Approximate values from a learned model (not calculations)

ML-r²SCAN predicts that the (12-32) surface of Ta2CoBe3 in R-3m has a work function of 4.21 eV.
ML-GGA-PBEsol gives the (010) facet of orthorhombic BeNbVB in No. 63 a work function of 4.30 eV.